Estimates, from a fitted model

Columns: ML-estimated Young's modulus E [GPa]; ML-estimated T_m [kelvin]
Ti₂Ba₃C₄N = 83, 1645
V0.98Re0.02As = 206, 1816
Mn₂Zr₄N = 176, 1730
RuTa₂C = 339, 2623
Si₂P = 109, 1413
CuF₄ = 41.4, 431
HC5.2Ti0.8N4 = 24.9, 609
Zr₄BaSe₉ = 60, 1672
Gd2SrAl1.7Ga0.3O7 = 242, 2047
NiNbTaTiZrC5 = 377, 2479
Sc3Mn4Ge4 = 159, 1616
P3̄m1 MgBa₂Te₃ = 44.8, 1563
Si2V8Hf9N = 204, 1979
SiSnY3 = 130, 2128
Hg₂Ti = 95, 1116
NbTiMn = 158, 1714